compound & symmetry & system & functional & remark & result \\
\hline
amorphous Ga11Ge41Se48 (at.%) & - & - & ML-r2SCAN+rVV10 & a learned potential made the glass & Young's modulus (Y) 36.4 GPa \\
Si7Al3 & P-1, triclinic & - & ML-r2SCAN & - & estimated band-gap energy 0.00 eV \\
CdZn2F6(10-10) slab & P-31m, trigonal & from the bulk band edges & ML-r2SCAN & - & VBM depth below vacuum 8.39 eV \\
Y4RuAu & C2/c, monoclinic & Y/Au site exchange, charge: 0 & ML-r2SCAN & - & swap energy ΔE_swap for two nearby atoms 1.98 eV \\
Ta2Sn15N3O5(11-1) slab & C2/m, monoclinic & - & ML-r2SCAN & - & work function Φ 4.36 eV \\
ordered ZnSn0.5Ge0.5As2 & I-4, tetragonal & - & ML-r2SCAN & without LO-TO splitting & highest Γ-point phonon frequency 262 cm^-1 \\
SrGa2As2 & P21/c & (10-1) surface, from the bulk band edges & ML-r2SCAN+rVV10 & - & VBM depth below vacuum 3.93 eV \\
MgSiP2 & I-42d, tetragonal & - & ML-r2SCAN+rVV10 & - & average linear thermal expansivity at T = 300 K 3.8 10⁻⁶/K \\
BaHf0.25Ti0.75O3/AgTaO3 on BaZrO3(001) & - & - & an ML model of a dielectric-dependent hybrid with spin–orbit coupling & this method failed a lab check & Ec(AgTaO3) - Ec(BaHf0.25Ti0.75O3) 0.22 eV \\
amorphous Mo79Co12N9 (at.%) & - & - & ML-r2SCAN & a learned potential made the glass & ρ 9.67 g/cm3 \\
Y7CdI12 & R-3, rhombohedral & - & ML-r2SCAN+rVV10 & - & conduction-band effective mass 1.46 m0 \\
SrLaOF3 & P4/nmm, tetragonal & - & ML-r2SCAN, quasi-harmonic to first order & - & r2SCAN-calculated average linear thermal expansivity at T = 300 K 16.1 10⁻⁶/K \\
LaOBr & P4/nmm, tetragonal & at 300 K & ML-r2SCAN+U & - & lattice thermal conductivity κl in the absence of isotopic disorder 5.3 W/m·K \\
amorphous Si67Sc33 oxynitride with 5% N & - & - & ML-r2SCAN+rVV10 & a learned potential made the glass & ρ 2.78 g/cm3 \\
Ag & - & Zr as a dilute alloying solute & ML-r2SCAN & - & ΔH_sol (elemental solute reference) 0.39 eV \\
amorphous (SiO2)0.573(Al2O3)0.274(MgO)0.153 & - & - & ML-r2SCAN & a learned potential made the glass & formation energy -3.00 eV/atom \\
MgV2O4 & Fddd, orthorhombic & - & ML-r2SCAN+U & - & hole effective mass 5.7 m0 \\
Sc6SiC2F6 & P-3m1, trigonal & - & ML-HSE06 & - & estimated band-gap energy 0.04 eV \\
CuAuS3 & C2/c, monoclinic & - & ML-r2SCAN+rVV10 & without LO-TO splitting & highest Γ-point phonon frequency 457 cm^-1 \\
orthorhombic Sc2Mo3O12 & - & point defect P_O & ML-r2SCAN with HSE06 band edges & further charges may be stable & (+/0) charge transition level above the VBM 3.45 eV \\
YAcTeO6 & P-31c, trigonal & - & ML-r2SCAN+U & without LO-TO splitting & highest Γ-point phonon frequency 703 cm^-1 \\
CaPt2(211) slab & Fd-3m, cubic & - & ML-r2SCAN & - & surface formation energy 1.45 J m-2 \\
HgMgTe2 & P-4m2 & Te migration by the interstitial mechanism, path: the easiest & ML-HSE06 on a learned potential's paths & - & migration barrier Em 0.21 eV \\
MnFeF5 & Pnma, orthorhombic & - & ML-r2SCAN+U & without LO-TO splitting & highest Γ-point phonon frequency 610 cm^-1 \\